Neural-network predictions for known or invented materials.

With ML-r²SCAN+rVV10, we obtain for the (114) surface of NaAg2PS4 (I-42m) an ionization energy of 5.44 eV.

With ML-r²SCAN+rVV10, we obtain for orthorhombic BeAl$_{4}$In$_{2}$SnP$_{8}$ (Ibam, no. 72) a predicted electronic band gap of 1.39 eV.

Calculations on rhombohedral PbZr$_{4}$Se$_{8}$(10$\bar{1}$1) (R$\bar{3}$m, no. 166) with ML-r²SCAN+rVV10 yield a surface energy γ of 0.49 J/m2.

With ML-r²SCAN+rVV10, we obtain for the cubic ZnSe(100)/hexagonal ZnO(10$\bar{1}$0) interface (remark: this method failed a lab check) a work per unit area to separate the interface into two free surfaces of 1.19 J/m2.

With ML-DFT (r2SCAN), we obtain for orthorhombic Mn$_{2}$Fe$_{3}$Al$_{3}$ (Immm, no. 71) a plasma energy ħω_p of 2.53 eV.

With ML-r²SCAN+rVV10, we obtain for hexagonal ZnCo$_{2}$Ir$_{6}$S$_{15}$ (P6$_{3}$/mmc, no. 194) a shear modulus μ of 47.9 GPa.

Calculations on V14WMo (Cmmm) with ML-DFT (r2SCAN) yield a K$_{0}$ of 182 GPa.

Calculations on amorphous Si$_{0.63}$P$_{0.37}$O$_{x}$ with ML-r²SCAN+rVV10 (remark: a learned potential made the glass) yield a density ρ of 2.35 g/cm^3.

With ML-r²SCAN+rVV10 with HSE06 band edges, we obtain for the cubic Si(110)/cubic Si(111) heterojunction an E$_{v}$(film) - E$_{v}$(substrate) of -0.11 eV.

With ML-r²SCAN+rVV10, we obtain for rhombohedral Pb$_{3}$GeBr$_{8}$ (R$\bar{3}$m, no. 166) a conduction-band effective mass of 0.45 m₀.

With ML-DFT (r2SCAN), we obtain for Mn/Ga site exchange in tetragonal MnGa$_{2}$ (I4/mcm, no. 140) (charge: 0) an E$_{f}$ (close antisite pair) of 1.38 eV.

Calculations on monoclinic Ba$_{6}$MgZn$_{7}$Pt$_{2}$O$_{18}$ (C2/c, no. 15) (carriers: both) with ML-HSE06 with spin-orbit coupling where it matters, over all directions yield a conduction-band effective mass of 2.27 m₀.

With ML-r²SCAN+rVV10 with HSE06 band edges, we obtain for trigonal PtSe$_{2}$(0001) on a zinc-blende BeTe(110) substrate (remark: this method failed a lab check) a barrier height Φ$_{Bn}$ of 1.68 eV.

Calculations on Ni/Si site exchange in orthorhombic BaNi$_{2}$Si (Pnma, no. 62) (charge: 0) with ML-DFT (r2SCAN) yield an E$_{f}$ (close antisite pair) of 1.84 eV.

Calculations on the (101) surface of VZnC (P21/m) with ML-DFT (r2SCAN) yield a surface energy γ of 1.47 J/m2.

With ML-DFT (r2SCAN), we obtain for SrNbF7 (P21/m) a static k value of 9.6.